Compound; Space group; Case; Method; Result
Mo2P(421); Pnnm; -; ML-DFT (r2SCAN); E_surf 2.06 J/m²
Fm-3m PbS(111) on I41/amd ThSiO4(110); -; -; ML-r2SCAN+rVV10 with HSE06 band edges; valence band discontinuity ΔE_v (positive if higher in the film) 4.29 eV
MgBe2(PO4)2; C2/c; at a temperature of 300 K; ML-DFT (r2SCAN); κ_lat without phonon-isotope scattering 8.9 W/(m K)
Mg2In3Sn; Fmmm; -; ML-DFT (r2SCAN); bulk modulus 45.0 GPa